Estimated by a model fitted to DFT

C (space group Fd-3m), interstitial La atoms with charge +1, diamond-cubic
functional: ML-predicted HSE06
diffusion barrier: 3.2 eV

θ-Al2O3, As_i^+3
functional: ML-predicted r2SCAN
activation energy for migration: 1.14 eV

ZnO (space group P63mc), interstitial ruthenium diffusion, wurtzite, charge +4
functional: surrogate r2SCAN
rate-limiting migration barrier: 1.51 eV

BN (space group P63/mmc), interstitial Be atoms [0], hexagonal
functional: ML-predicted r2SCAN
migration enthalpy: 0.26 eV

SiC, Mg atom at an interstitial site in the +2 charge state, 3C
functional: ML-r2SCAN
energy barrier for diffusion (excluding formation): 2.54 eV

ZnSe, W_Zn + V_Zn complex in the +2 charge state, zinc-blende
functional: ML-estimated HSE06
migration enthalpy: 2.02 eV

HfO2, 0 state of substitutional Fe on the Hf sublattice diffusing with a Hf vacancy, polar orthorhombic
functional: ML-predicted r2SCAN
migration enthalpy: 2.87 eV

GaSb (space group F-43m), Hf_Ga–V_Ga complex carrying total charge -2, zinc-blende
functional: ML-predicted HSE06
activation energy for migration: 2.01 eV

BAs (space group F-43m), Ba_B-V_B pair carrying total charge -4, zinc-blende
functional: ML-predicted r2SCAN
long-range migration barrier: 3.74 eV

YOF, C interstitial carrying total charge 0, rhombohedral
functional: surrogate r2SCAN
diffusion barrier: 2.16 eV

litharge-type SnO, interstitial Pd atoms with charge +2
functional: surrogate r2SCAN
diffusion barrier: 0.93 eV

YF3, Te_F–V_F pair, q = -2, orthorhombic
functional: ML-estimated r2SCAN
long-range migration barrier: 2.61 eV

Ru, W on Ru moving with a neighbouring V_Ru, hcp
functional: ML-estimated r2SCAN
migration barrier: 2.43 eV

HfZrO4, mobile interstitial Al with charge -1, ordered ferroelectric
functional: ML-estimated r2SCAN
activation energy for migration: 1.41 eV

AlAs (space group F-43m), 0 state of Mo interstitial, zinc-blende
functional: ML-HSE06
migration barrier: 1.59 eV

Sc2O3, Pd interstitial in charge state 0, bixbyite
functional: estimated r2SCAN
diffusion barrier: 0.8 eV

bixbyite In2O3, 0 state of vacancy-assisted C on O sites (with V_O)
functional: ML-predicted r2SCAN
diffusion barrier: 2.11 eV